These calculated values have been blurred a little, so none is exact.

Approximate HSE06 hybrid DFT predicts the binding energy of the complex (neutral defects, > 0 is attractive) for a Ni–As defect pair (Niᵢ–As_Si) in Si (silicon) (remark: As_Si–Ni_i(0) is lower with its parts further apart) to be -0.08 eV.
In the case of a Li–In defect pair (Li_Ga–In_Ga) in β-gallia (C2/m, monoclinic), the binding energy of the complex (neutral defects, > 0 is attractive) from approximate HSE06 hybrid DFT is 0.02 eV.
Here the binding energy of the complex (neutral defects, > 0 is attractive) for a H–vacancy defect pair (Hᵢ–v_O) in monoclinic ordered Hf₀.₅Zr₀.₅O₂ (Pc, monoclinic, alloy in an ordered configuration) (remark: the atom fills the vacancy) is given by approximate HSE06 hybrid DFT as about 3.3 eV.
The approximate HSE06 hybrid DFT result for the binding energy of the complex (neutral defects, > 0 is attractive) of an O–Si defect pair (Oᵢ–Si_In) in bixbyite indium sesquioxide is 1.0 eV.
The approximate HSE06 hybrid DFT number for the binding energy of the complex (neutral defects, > 0 is attractive) of C on O's site next to Sn on Si's site in alpha-quartz SiO2 (P3221) is about 0.64 eV.
Next is a vacancy–Zn defect pair (v_Sb–Zn_Ga) in GaSb (gallium antimonide) (remark: v_Sb can rearrange into a lower defect), where approximate HSE06 hybrid DFT puts the binding energy of the complex (neutral defects, > 0 is attractive) at about 0.90 eV.
